Estimates, from a fitted model

The material of interest, CsCaInF6 (P-31c), has an ML-estimated cell parameter a of 7.6 ångströms.